Machine-learning estimates, not calculations

With surrogate HSE, we obtain for substitutional Ge on the La site complexed with the Ni interstitial in hexagonal La2O3 (remark: shallow levels aren't counted) a triple donor level (+2/+3) above Ev of 2.14 eV.

Calculations on a vacancy on the Te sublattice complexed with the Co interstitial in CdTe with surrogate HSE (remark: shallow levels aren't counted) yield a transition level (+1/+3) above Ev of 0.6 eV.

Calculations on substitutional Al on the Hf site complexed with substitutional Zn on the Zr site in HfZrO4 (space group No. 7) (ordered alloy structure) with ML-HSE (remark: shallow levels aren't counted) yield a transition level (-5/-3) above Ev of 5.54 eV.

With ML-predicted HSE, we obtain for the Cl interstitial complexed with the Li interstitial in bixbyite Y2O3 a complex binding energy (> 0 is attractive) for Cl_{i}⁺² + Li_{i}⁺¹ → (Cl_{i}-Li_{i})⁺³ of -0.3 eV.

With surrogate HSE, we obtain for substitutional F on the O site complexed with the Mn interstitial in beta-Ga2O3 a complex binding energy (> 0 is attractive) for F_{O}⁺¹ + Mn_{i}⁺³ → (F_{O}-Mn_{i})⁺⁴ of -1.16 eV.

Calculations on C on N's site next to interstitial C in wurtzite GaN (space group P63mc) with surrogate HSE (remark: shallow levels aren't counted) yield a donor level (0/+1) above Ev of 2.44 eV.

With ML-predicted HSE, we obtain for substitutional Ga on the Al site complexed with the Li interstitial in α-Al2O3 (remark: shallow levels aren't counted) a transition level (-1/+1) above Ev of 6.64 eV.

Calculations on substitutional Al on the Si site complexed with substitutional Y on the Si site in beta-Si3N4 (space group No. 176) with surrogate HSE (remark: shallow levels aren't counted) yield a donor level (0/+1) below Ec of 5.64 eV.

Calculations on substitutional B on the Hf site complexed with an O self-interstitial in baddeleyite-type HfO2 with ML-estimated HSE yield a complex binding energy (> 0 is attractive) for B_{Hf}⁻¹ + O_{i}⁰ → (B_{Hf}-O_{i})⁻¹ of 0.8 eV.

Calculations on N on B's site next to interstitial Cr in h-BN (space group P63/mmc) with estimated HSE yield a complex binding energy (> 0 is attractive) for N_{B}⁰ + Cr_{i}⁻¹ → (N_{B}-Cr_{i})⁻¹ of 3.63 eV.

With estimated r²SCAN, we obtain for In migration by the interstitial mechanism in ZnTe (space group F-43m) (zinc-blende, charge +1) a migration barrier of 1.12 eV.

Calculations on Cu hopping between interstitial positions in Ge (net charge 0) with ML-predicted HSE yield a migration barrier of 0.14 eV.

With surrogate r²SCAN, we obtain for Co migration by the interstitial mechanism in ZrO2 (space group P21/c) (monoclinic, charge +3) a migration barrier of 3.45 eV.

Calculations on substitutional O on the Ge site complexed with a vacancy on the Ge sublattice in zinc-blende SiGe (ordered alloy structure) with ML-estimated HSE yield a complex binding energy (> 0 is attractive) for O_{Ge}⁰ + V_{Ge}⁰ → (O_{Ge}-V_{Ge})⁰ of 1.8 eV.

Calculations on substitutional Sc on the Si site complexed with the Na interstitial in alpha-quartz SiO2 with estimated HSE (remark: shallow levels aren't counted) yield a donor level (0/+1) below Ec of 7.11 eV.

With ML-r²SCAN, we obtain for As migration by the interstitial mechanism in TiO2 (space group I41/amd) (anatase, charge -1) a migration barrier of 1.12 eV.

Calculations on the Cr interstitial complexed with the Na interstitial in alpha-quartz GeO2 with ML-estimated HSE (remark: shallow levels aren't counted) yield a triple donor level (+2/+3) above Ev of 2.42 eV.

With estimated HSE, we obtain for Be on C's site next to F on C's site in 4H-SiC (space group P63mc) (remark: shallow levels aren't counted) a donor level (0/+1) above Ev of 1.75 eV.

Calculations on substitutional Mo on the Zn site complexed with a Zn self-interstitial in ZnO with surrogate HSE yield a complex binding energy (> 0 is attractive) for Mo_{Zn}⁺³ + Zn_{i}⁺² → (Mo_{Zn}-Zn_{i})⁺⁵ of -2.39 eV.

Calculations on Nb on Ga's site next to interstitial Be in zinc-blende GaAs (space group F-43m) with estimated HSE yield a complex binding energy (> 0 is attractive) for neutral pair from neutral constituents of 0.59 eV.

Calculations on Br migration by the interstitial mechanism in BAs (space group F-43m) (zinc-blende, charge -1) with ML-predicted r²SCAN yield a migration barrier of 1.43 eV.

Calculations on a Se substitutional complexed with the Mn interstitial in Si with ML-HSE yield a complex binding energy (> 0 is attractive) for Se_{Si}⁰ + Mn_{i}⁺¹ → (Se_{Si}-Mn_{i})⁺¹ of 1.14 eV.

With surrogate HSE, we obtain for substitutional Mg on the Ga site complexed with substitutional O on the P site in GaP a complex binding energy (> 0 is attractive) for neutral pair from neutral constituents of 2.76 eV.

Calculations on a S substitutional complexed with the O interstitial in C (space group No. 227) with ML-estimated HSE yield a complex binding energy (> 0 is attractive) for n-type limit, EF = Ec of 2.86 eV.

Calculations on Cd hopping between interstitial positions in rhombohedral YOF (space group No. 166) (doubly positive) with ML-r²SCAN yield a migration barrier of 1.67 eV.

Calculations on substitutional Ag on the Ga site complexed with a vacancy on the Ga sublattice in InGaZnO4 (space group No. 10) (ordered alloy structure) with ML-HSE yield a complex binding energy (> 0 is attractive) for Ag_{Ga}⁰ + V_{Ga}⁰ → (Ag_{Ga}-V_{Ga})⁰ of 1.49 eV.

Calculations on substitutional Hf on the Al site complexed with substitutional P on the Al site in AlN with surrogate HSE (remark: shallow levels aren't counted) yield a double acceptor level (-2/-1) above Ev of 5.24 eV.